# Surrogate-model predictions for known or invented materials (not simulated directly)

Formula, Space group, Method, Static relative permittivity
C4H12Br2FeO4, P21/c, ML-r²SCAN+rVV10 and HSE06, 4.39
Pb5Bi2S8, "P-3m1, no. 164", ML-r²SCAN and r²SCAN+rVV10, 109
Ba2PbS3F2, "Cmmm, no. 65", ML-DFT (r2SCAN), 17.5
LiYRuH6, "F-43m, no. 216", ML-DFT (r2SCAN), 16.8
Rb2Mn3O4, "Ibam, no. 72", ML-DFT (r2SCAN), 9.8
CeThC6O16, "Cm, no. 8", ML-DFT (r2SCAN), 7.7
BiAlO3, "R3c, no. 161", ML-DFT (r2SCAN), 48.0
YBiTe3, "P21/m, no. 11", ML-r²SCAN and r²SCAN+rVV10, 23.8
Cu2ZnGeS4, "Pmn21, no. 31", ML-DFT (r2SCAN), 10.0
PrHf3In2B3O15, "R-3, no. 148", "ML-r²SCAN, with HSE06's ε∞", 17.3
CuRhSnSe4, "Imma, no. 74", ML-r²SCAN and r²SCAN+rVV10, 17.5
CsBi2VO6, "Pca21, no. 29", ML-hybrid DFT (HSE06), 17.9
Ga8FeH3O15, Pbam, ML-DFT (r2SCAN), 13.4
Y2Sc4O9, "P63cm, no. 185", "ML-r²SCAN+U, with HSE06's ε∞", 16.2
Mg3Nb2Cu6Pd2O20, "P2/c, no. 13", ML-DFT (r2SCAN), 22.7
NaBeVO4, "P-1, no. 2", ML-DFT (r2SCAN), 7.4
Zn10Si3O14F4, "Pnnm, no. 58", ML-DFT (r2SCAN), 9.6
CaLi2Se2, "P-3m1, no. 164", ML-r²SCAN and r²SCAN+rVV10, 9.0
As4Sb2S9, "C2/c, no. 15", ML-r²SCAN and r²SCAN+rVV10, 15.3
RbCd4P3, Cmc21, ML-DFT (r2SCAN), 22.8
NiIn2HfO6, R3, ML-DFT (r2SCAN), 14.3
CaFe5O9, P21/c, ML-r²SCAN+U and HSE06, 24.5
CuBAuO4, I41/a, ML-r²SCANh, 8.2
BaPt(AlSe3)2, R-3, ML-DFT (r2SCAN), 12.5